Estimated by a model fitted to DFT

| formula | system | functional | remark | result |
|---|---|---|---|---|
| baddeleyite-type HfO2 | complex of Mo on the Hf sublattice and Li at an interstitial site at nearest-neighbour separation | estimated HSE06 | - | binding energy of the +1 complex 0.13 eV |
| α-Al2O3 | Ca on the Al sublattice and substitutional Hf on the Al site on neighbouring sites | ML-estimated HSE06 | shallow levels aren't counted | +1/0 thermodynamic level (from VBM) 0.67 eV |